tetragonal CaSiGa in P4/nmm, no. 129 / ML-r2SCAN meta-GGA / interband ε2 at 3 eV: 15.9
rhombohedral YZr6Ge4 in R-3m, no. 166 / ML-r2SCAN meta-GGA / elastic constant C13: 58 GPa